ML-r²SCAN+rVV10 gives amorphous hafnium lutetium silicon oxynitride (Hf<sub>0.45</sub>Lu<sub>0.45</sub>Si<sub>0.1</sub>O<sub>1.45</sub>N<sub>0.217</sub>) (remark: a learned potential made the glass) a gravimetric density of 8.91 g/cm³.